Surrogate-model predictions

At the surrogate r2SCAN+rVV10 level, PtAs2(110) grown on ZnGa2O4(110) shows a work of separation of 1.44 J/m².
According to surrogate r2SCAN+rVV10, Fm-3m Au(100) on R-3 BaSnF6(10-10) (remark: this method failed a lab check: work of separation) has a work of separation of 0.3 J/m².
According to surrogate r2SCAN+rVV10, Nb3Pt(111) grown on FePt(101) has a work of separation of 3.9 J/m².
According to surrogate r2SCAN+rVV10, Fm-3m CoSi2(110) on P63mc ZnO(11-20) (remark: this method failed a lab check: work of separation) has a work of separation of 2.03 J/m².
At the surrogate r2SCAN+rVV10 level, CoPt(100) grown on CaCd2Sb2(01-11) (remark: this method failed a lab check: work of separation) shows a work of separation of 2.45 J/m².
According to surrogate r2SCAN+rVV10, NbPd3(001) grown on ScPt3(100) has a work of separation of 6 J/m².
At the surrogate r2SCAN+rVV10 level, P63/mmc NiSb(10-11) on I4/mmm Ba3In2O6(001) (remark: this method failed a lab check: work of separation) shows a work of separation of 1.14 J/m².
According to surrogate r2SCAN+rVV10, YB12(100) grown on Pa(110) has a work of separation of 4.49 J/m².
At the surrogate r2SCAN+rVV10 level, BiAlO3(11-20) grown on InSb(110) shows a work of separation of 0.78 J/m².
According to surrogate r2SCAN+rVV10, hexagonal CdSe(10-10) grown on KLaTe2(10-11) has a work of separation of 0.38 J/m².
At the surrogate r2SCAN+rVV10 level, Al(111) grown on Zr9S2(101) shows a work of separation of 3.1 J/m².
At the surrogate r2SCAN+rVV10 level, DyCl3(001) grown on SrSnO3(010) shows a work of separation of 0.36 J/m².
According to surrogate r2SCAN+rVV10, CrB4(101) grown on Cr3C2(001) has a work of separation of 4.56 J/m².
At the surrogate r2SCAN+rVV10 level, NdCd(110) grown on LaTaO4(100) (remark: this method failed a lab check: work of separation) shows a work of separation of 1.56 J/m².
At the surrogate r2SCAN+rVV10 level, Y3Ge5(001) grown on TiAl(110) shows a work of separation of 3.24 J/m².
At the surrogate r2SCAN+rVV10 level, P-6m2 WC(10-11) on Fm-3m SrS(100) (remark: this method failed a lab check: work of separation) shows a work of separation of 0.97 J/m².
According to surrogate r2SCAN+rVV10, R-3m YOF(01-12) on P41212 TeO2(110) has a work of separation of 0.64 J/m².
At the surrogate r2SCAN+rVV10 level, hexagonal MoTe2(0001) grown on CaPtO3(010) shows a work of separation of 0.68 J/m².
According to surrogate r2SCAN+rVV10, FePd(101) grown on CaPtO3(001) (remark: this method failed a lab check: work of separation) has a work of separation of 1.74 J/m².
According to surrogate r2SCAN+rVV10, HgF2(100) grown on ZnSnP2(100) has a work of separation of 2.48 J/m².
According to surrogate r2SCAN+rVV10, V3Ge(110) grown on Sr4As2O(001) (remark: this method failed a lab check: work of separation) has a work of separation of 1.6 J/m².
At the surrogate r2SCAN+rVV10 level, the Mo-terminated SrMoO3(001) (cubic perovskite type)–CuPd(110) interface (remark: this method has passed no lab check, and failed one on pairs that react) shows a work of separation of 2 J/m².
According to surrogate r2SCAN+rVV10, Mg(0001) on Al-ended Ti2AlN(0001) (211 MAX structure) (remark: this method has passed no lab check, and failed one on pairs that react) has a work of separation of 1.55 J/m².
According to surrogate r2SCAN+rVV10, Rh2P(100) grown on Ir3Ge7(100) has a work of separation of 4.04 J/m².
At the surrogate r2SCAN+rVV10 level, HgPo(100) grown on GeS(100) (remark: this method failed a lab check: work of separation) shows a work of separation of 0.42 J/m².
According to surrogate r2SCAN+rVV10, Im-3m Mo(110) on Fd-3m Ge(111) (remark: this method failed a lab check: work of separation) has a work of separation of 3.12 J/m².
At the surrogate r2SCAN+rVV10 level, Pbcn W2C(010) on P63/mmc AgCoO2(0001) (remark: this method failed a lab check: work of separation) shows a work of separation of 2.61 J/m².
According to surrogate r2SCAN+rVV10, FePt(101) grown on BaSiO3(001) (remark: this method failed a lab check: work of separation) has a work of separation of 0.88 J/m².
According to surrogate r2SCAN+rVV10, I4/mcm W5Si3(100) on Fm-3m Pd(100) has a work of separation of 4.14 J/m².
At the surrogate r2SCAN+rVV10 level, Fd-3m TiW(111) [bcc (111)] on P42/mnm ZnF2(100) (remark: this method failed a lab check: work of separation) shows a work of separation of 2.54 J/m².
According to surrogate r2SCAN+rVV10, tetragonal ZrO2(100) grown on YAlO3(100) has a work of separation of 2.38 J/m².
According to surrogate r2SCAN+rVV10, Ti(10-11) grown on Ni3N(0001) has a work of separation of 6.8 J/m².